# ML estimates

ML-r²SCAN+rVV10 run on SrPd(SO3)2 [P-1, no. 2], (01-1) facet finished: ionization energy = 6.34 eV
ML-r²SCAN with hybrid band edges run on a-Tb0.9Al0.1O1.29N0.14/4H-SiC heterojunction (remark: a learned potential made the glass; this method failed a lab check; 4f levels left out) finished: electron barrier = 0.04 eV